Approximate values: calculated results with some random noise added.

The approximate HSE06 functional places the E<sub>seg</sub> (from bulk Ge) for the Na interstitial at the interface between Si<sub>0.5</sub>Ge<sub>0.5</sub> and the Ge(001) substrate (1.55×10¹⁴/cm²) (remark: the alloy is an ordered stand-in) at 0.01 eV.
Evaluating the segregation energy from bulk InP for F_i at the In<sub>0.5</sub>Ga<sub>0.5</sub>As/InP(001) heterointerface (1.43×10¹⁴/cm²) with approximate r²SCAN gives -0.14 eV.
This section concerns the H interstitial at the interface between Si<sub>0.5</sub>Ge<sub>0.5</sub> and the Si(111) substrate (0.65×10¹⁴/cm²) (remark: the alloy is an ordered stand-in), whose E<sub>seg</sub> (from bulk Si) in approximate r²SCAN is about 0.0 eV.
Estimated segregation energy from bulk Al<sub>0.25</sub>Ga<sub>0.75</sub>As for B incorporated on Al or Ga sites at the Al<sub>0.25</sub>Ga<sub>0.75</sub>As/GaAs(001) heterojunction interface (1.56×10¹⁴/cm²) (approximate r²SCAN): about 0.04 eV.
